ML-r²SCAN+rVV10 predicts that a (102) slab of ThInGe2 (thorium indium germanide) [Pnma] has a work function Φ of 3.90 eV.
an ML model of a learned potential predicts that amorphous silicon lanthanum oxide (La/(Si+La) = 0.09) has a mass per unit volume of 2.53 g/cc.